Estimates for ideal, clean interfaces

formula & functional & work of separation [J/m²] \\
\hline
cubic V$_3$Sn(110) on top of hexagonal YSi$_2$(10-10) & ML-estimated r2SCAN+rVV10 & 4.97 \\